Wherever a method is named below, the value is a machine-learned estimate of what it would give, not a calculation or measurement. Some random noise has been added.

For the interface segregation energy for interstitial Ta at the interface that germanium (111) forms with Zr₅Ge₃ (remark: an idealized interface), the ML-estimated r²SCAN value is about -3.7 eV.
In the ML-estimated r²SCAN description of an extra Ni atom between lattice sites at the buried interface of tungsten diphosphide-covered silicon (111) (remark: an idealized interface), the interfacial segregation energy is -2.00 eV.
Within ML-estimated r²SCAN, the best-site segregation energy for S at a site normally held by Si where cobalt disilicide meets SiGe (001) (remark: an idealized interface) comes to -2.03 eV.
For the Na interstitial sitting between the pentavanadium trisilicide film and the SiGe (110) surface (remark: an idealized interface), the ML-estimated r²SCAN best-site segregation energy (interface minus semiconductor interior) is about -1.6 eV.
Result for Be at a site normally held by Ge at the buried interface of indium-covered germanium (111) (remark: an idealized interface), ML-estimated r²SCAN level, minimum segregation energy (interface minus semiconductor interior, at the most favourable site): 0.40 eV.
The ML-estimated r²SCAN data give the segregation energy (minimum dopant energy over interface sites minus its energy within the semiconductor) for a single B interstitial located at the germanium (001)/Lu₅Si₃ boundary (remark: an idealized interface) as about -3.3 eV.
When the C₄₉-TiSi₂ (C49)/SiGe (110) interface with the Fe interstitial (remark: an idealized interface) is treated with ML-estimated r²SCAN, the segregation energy per dopant atom is about -3.07 eV.
Method: ML-estimated r²SCAN; property: bulk-to-interface transfer energy (dopant energy at the best interface site minus that in the semiconductor); structure: a single Mo interstitial placed at the Re₂P (relaxed from COD 9009204)-on-silicon (001) interface (remark: an idealized interface); value: -2.8 eV.
